Estimated by a model fitted to DFT

ML-predicted r2SCAN+rVV10 gives the Gd2BiO2(001)/LaRh2(110) interface an interfacial work of separation of 2.8 J/m².
ML-predicted r2SCAN+rVV10 predicts that TiN(001) on Ta2B(101) (CuAl2 structure) (remark: this method has passed no lab check, and failed one on pairs that react) has an interfacial work of separation of 3.6 J/m².
ML-predicted r2SCAN+rVV10 predicts that the YB2(11-20)/Li2AgSb(110) interface (remark: this method failed a lab check: work of separation) has an interfacial work of separation of 1.6 J/m².
ML-predicted r2SCAN+rVV10 gives the Ta4N5(001)/K2Te(111) interface (remark: this method failed a lab check: work of separation) an interfacial work of separation of 0.6 J/m².
ML-predicted r2SCAN+rVV10 predicts that the Ti3Al(20-21)/Gd2BiO2(001) interface has an interfacial work of separation of 2.9 J/m².
ML-predicted r2SCAN+rVV10 gives the Ta2B(001)/NbSi2(0001) interface an interfacial work of separation of 4.6 J/m².
ML-predicted r2SCAN+rVV10 predicts that the TiSi2(001) [Cmcm]/PaN(111) interface has an interfacial work of separation of 3.3 J/m².
ML-predicted r2SCAN+rVV10 predicts that the DyH2(111)/Nb3Sn(111) interface has an interfacial work of separation of 2.2 J/m².